## monolayer ZrS2 on Cr(110)
ML-r²SCAN+rVV10 with HSE06 band edges results
remark: this method failed a lab check
Schottky barrier Φ_n: 0.65 eV

## La4Mg5Sr (No. 123)
ML-DFT-r2SCAN results
compression modulus: 30.1 GPa

## amorphous Si46Hf33Zr21 oxide
ML-DFT-r2SCAN results
remark: a learned potential made the glass
static relative permittivity: 10.4

## KPrCdTe3 (Cmcm)
ML-r²SCAN+rVV10 results
Tr(κ_L)/3 of the isotopically pure material at 300 K (BTE, r2SCAN functional): 0.87 W m-1 K-1

## 1L-MoTe2–amorphous Hf0.4Si0.6O2 interface
ML-r²SCAN with hybrid band edges results
remark: a learned potential made the glass; this method failed a lab check
conduction-edge offset (Si0.6Hf0.4O2 minus MoTe2): 2.03 eV

## Pt(001) on a TiO2(001) (brookite structure) substrate
ML-r²SCAN+rVV10 with HSE06 band edges results
Schottky barrier Φ_n: 1.12 eV

## Sr4HfO6 (R-3c), (11-20) surface
ML-r²SCAN+rVV10 results
E_vac − E_VBM: 4.12 eV

## strontium pyrovanadate (No. 12), vanadium-site Cr
ML-DD-RSH-CAM results
remark: further charges may be stable
donor level (+/0) above E_v: 2.71 eV

## Ni3Sn4 on AlGaN2(10-10)
ML-r²SCAN with HSE06 band edges results
remark: this method failed a lab check
Schottky barrier Φ_n: 2.05 eV

## Al(111) on a PdSi(011) (MnP type) substrate
ML-r²SCAN+rVV10 results
remark: this method failed a lab check
work of separation (WoS): 2.03 J/m^2

## strontium orthoplumbate (No. 139), (110) face
ML-DFT-r2SCAN results
surface energy per unit area: 0.80 J/m^2

## Ba2Co4La2O11 (No. 8)
ML-r²SCANh results
remark: without LO-TO splitting
highest optical phonon frequency at Γ: 667 1/cm